Calculated results with some random noise added

* HfZrO4, diffusing H interstitials [-1], ordered ferroelectric: approximate HSE06 migration enthalpy (along [0 0 1]) 1.06 eV
* Al2O3 (C2/m), In migration by the interstitial mechanism, θ-phase, charge +3: approximate r2SCAN (remark: The r2SCAN search in the smaller supercell gave a path whose top lies 0.5 eV above this path's highest saddle in that same cell; In r2SCAN a form with the displaced host atom further from the guest, or the host further rearranged, lies up to 0.5 eV below the lowest compact form; The r2SCAN search in 100 sites also met a path whose top is at only about 0.8 eV) migration barrier (along [0 1 0]) 1.53 eV
* α-quartz SiO2, substitutional Ga on the Si sublattice beside C substituting for O: approximate HSE06 (remark: C_O–Ga_Si(+3) can rearrange into a lower defect; C_O–Ga_Si(+3) may not be converged; C_O–Ga_Si(+1) has rearranged away from the named sites; C_O–Ga_Si can rearrange into a lower defect; the host may rearrange around C_O–Ga_Si(+3)) +3/+1 charge-state transition energy above the VBM 1.71 eV
* 4H-SiC (P63mc), first-neighbour pair formed by S substituting for C and the P-on-C substitution: approximate HSE06 energy lowering upon pairing, P_C(+1) + S_C(+2) → P_C–S_C(+3) -0.86 eV
* Si-I, complex of Zn on the Si site and Zn at a Si site: approximate HSE06 energy of the -1/-2 transition above the valence band top 0.29 eV
* HfO2 (P21/c), interstitial Li carrying total charge +1, monoclinic: approximate r2SCAN migration enthalpy (within the (1 0 0) plane) 0.95 eV
* bulk 2H-WSe2, Nb substituting for W paired with O on the Se site: approximate HSE06 binding energy (positive if they attract) (Fermi level at the conduction band's bottom) 0.07 eV
* monoclinic ZrO2, substitutional Cl on the O site paired with one Ga atom in place of a host Zr atom at nearest-neighbour distance: approximate HSE06 stabilization energy of the pair in Cl_O(-1) + Ga_Zr(-1) → Cl_O–Ga_Zr(-2) 1.38 eV